Rb2NiSe3 (Cmcm), Ni on Rb's site | ML-HSE06 (remark: further charges may be stable) | (0/-1) thermodynamic transition level above the valence band edge: 1.17 eV
GeSe2 (P21/c), antimony dopant on a germanium site (Sb_Ge) | ML-r²SCAN+rVV10 with HSE06 band edges (remark: further charges may be stable) | (0/-1) thermodynamic transition level above the valence band edge: 1.51 eV
Ga4GeO8 (C2/m), silver dopant on a gallium site (Ag_Ga) | ML-DD-RSH-CAM (remark: further charges may be stable) | (0/-1) thermodynamic transition level above the valence band edge: 3.12 eV
Au2O(SeO3)2 (Pba2), chlorine dopant on an oxygen site (Cl_O) | ML-r²SCAN+rVV10 with HSE06 band edges (remark: further charges may be stable) | (0/-1) thermodynamic transition level above the valence band edge: 2.39 eV
YAgTe2 (yttrium silver telluride) (P-421m), magnesium dopant on an yttrium site (Mg_Y) | ML-r²SCAN+rVV10 with HSE06 band edges (remark: further charges may be stable) | (0/-1) thermodynamic transition level above the valence band edge: 0.01 eV
WS2 (P63/mmc), Sb on S's site | ML-HSE06 (remark: further charges may be stable) | (0/-1) thermodynamic transition level above the valence band edge: 0.15 eV
CsTaB2O6 (Pmn21), beryllium dopant on a boron site (Be_B) | ML-r²SCAN with HSE06 band edges (remark: further charges may be stable) | (0/-1) thermodynamic transition level above the valence band edge: 1.35 eV
In3Fe2H5O10 (P3m1), tellurium dopant on a hydrogen site (Te_H) | ML-HSE06 (remark: further charges may be stable) | (0/-1) thermodynamic transition level above the valence band edge: 2.80 eV
ZnGa2O4 (zinc gallium oxide) (Fd-3m), magnesium dopant on a gallium site (Mg_Ga) | ML-r²SCAN with HSE06 band edges (remark: further charges may be stable) | (0/-1) thermodynamic transition level above the valence band edge: 0.93 eV
Cu2CdSiTe2S2 (Fmm2), nitrogen dopant on a sulfur site (N_S) | ML-HSE06 (remark: further charges may be stable) | (0/-1) thermodynamic transition level above the valence band edge: 0.09 eV
HfTi2O6 (hafnium titanium oxide) (P-1), chromium dopant on a hafnium site (Cr_Hf) | ML-HSE06 (remark: further charges may be stable) | (0/-1) thermodynamic transition level above the valence band edge: 1.68 eV
Zn2SnO4 (zinc tin oxide) (Cmmm), manganese dopant on a tin site (Mn_Sn) | ML-r²SCAN with HSE06 band edges (remark: further charges may be stable) | (0/-1) thermodynamic transition level above the valence band edge: 2.04 eV
RaFeF4 (radium iron fluoride) (Cmc21), fluorine self-interstitial (F_i) | ML-HSE06 (remark: further charges may be stable) | (0/-1) thermodynamic transition level above the valence band edge: 1.14 eV
Ca2B6O11 (P4bm), interstitial O | ML-r²SCAN with HSE06 band edges (remark: further charges may be stable) | (0/-1) thermodynamic transition level above the valence band edge: 2.63 eV
ZrO2 (zirconium oxide) (P21/c), titanium dopant on a zirconium site (Ti_Zr) | ML-r2SCAN (remark: further charges may be stable) | (0/-1) thermodynamic transition level above the valence band edge: 3.80 eV
Ca2VN3 (calcium vanadium nitride) (C2/c), nitrogen self-interstitial (N_i) | ML-r²SCAN with HSE06 band edges (remark: further charges may be stable) | (0/-1) thermodynamic transition level above the valence band edge: 1.77 eV